Throughout this document, values are a machine-learned model's estimates of what the named functional would produce, not calculations or measurements. Some random noise has been added.

With the estimated r2SCAN functional, the interfacial segregation energy (energy at the preferred interface site, taking the semiconductor interior as zero) for Mg at a site normally held by Si at the boundary between Si(001) and a film of Zr2Cu (relaxed from COD 1524981) (remark: an idealized interface) works out to -3.74 eV.
In this work, the binding energy (cost of moving the two defects far apart, all species neutral) for one Ag atom in an interstitial position as a nearest neighbour of Te at a site normally held by O in hexagonal La2O3 at the estimated HSE06 level is 0.1 eV.
Our estimated r2SCAN estimate of the interface segregation energy (lowest-energy interface site minus semiconductor bulk site) for one Ti atom in an interstitial position at the interface of Si(001) with an overlayer of ZrGe (remark: an idealized interface) is about -2.35 eV.
Next is the Pd(001)/fluorite-type PbF2(111) interface with a sheet density of 4.4e14 F atoms per cm² (remark: this method failed a lab check: a work of adhesion's change between two substrates), where estimated r2SCAN+rVV10 puts the relaxed work of separation (impurity left on the energetically preferred surface) at about 1.0 J/m2.
Turning to NiAl(110) on rock salt-type ZrC(001) with 9.0e14 Zr atoms per square centimetre between them (remark: this method has passed no lab check, and failed one on pairs that react), the estimated r2SCAN+rVV10 separation energy per unit area (after relaxation, impurity kept on the side that minimizes the energy) amounts to 3.21 J/m2.
Using estimated r2SCAN+rVV10, we find that the relaxed separation energy per unit area for rhombohedral trifluoride-type AlF3(11-20) coated with Ni(111), with O at a dose of 1.3e15 cm^-2 at the boundary (remark: this method failed a lab check: a work of adhesion's change between two substrates) is about 0.70 J/m².
